We used a machine-learned model to estimate what the named method would give for every value below; these are not calculations or measurements. Some random noise has been added.

Evaluating the sequential binding energy (energy with which the preformed neutral cluster holds one further neutral interstitial) for the Mn_i defect held at a vacancy with one Ge on neighbouring lattice sites in Si with ML-estimated HSE06 gives about 3.7 eV.
The table lists the ML-estimated HSE06 incremental interstitial binding energy for the defect in germanium made by adding a single Mo interstitial to a dopant-vacancy complex of composition C2V (remark: all defects neutral) as 4.90 eV.
Estimated neutral-state binding energy for the 1NN complex of one Ca atom in place of a host Ge atom with a single H interstitial in SiGe (ML-estimated HSE06): about 2.3 eV.
The binding energy (neutral pair relative to its separate neutral parts, positive if bound) for Ge (Fd-3m) containing substitutional F and substitutional S as nearest neighbours, according to ML-estimated HSE06, is 1.9 eV.
If you need the neutral-state binding energy for the nearest-neighbour pair of substitutional N on the Si site and Nb occupying one Ge site in SiGe, ML-estimated HSE06 gives 2.6 eV.
Density functional theory with ML-estimated HSE06 puts the defect-pair binding energy (all species neutral, positive for attraction) for a substitutional Ru atom paired with one Co atom in an interstitial position at nearest-neighbour distance in silicon at 1.80 eV.
For a system consisting of the P4V complex in Ge (Fd-3m) after capturing an extra F atom between lattice sites, the ML-estimated HSE06 incremental binding energy (separate cluster and interstitial minus the combined complex, all neutral) is 1.0 eV.
At the ML-estimated HSE06 level, the trapping energy (energy released when the neutral cluster binds one more neutral interstitial) for a cluster of two C substituted next to a vacancy in silicon after capturing an extra Nb atom between lattice sites is 4.2 eV.
Entry for a vacancy with two Mg on neighbouring lattice sites in silicon after capturing the Co interstitial: ML-estimated HSE06 trap binding energy (last interstitial only, all species neutral, positive if trapped) = 1.89 eV.
Within the ML-estimated HSE06 approximation, the defect-pair binding energy for S on the Ge sublattice and W on the Ge sublattice side by side in Ge (remark: all defects neutral) takes the value 1.9 eV.
Going by ML-estimated HSE06, the neutral-state binding energy for the nearest-neighbour pair of As on the Si sublattice and an interstitial Nb atom in Si (Fd-3m) should be 0.78 eV.
This section concerns the first-neighbour pair formed by Sc occupying one Si site and an interstitial Hf atom in silicon, whose pair stabilization energy (energy saved by combining two neutral defects into a neutral complex) in ML-estimated HSE06 is about 2.6 eV.
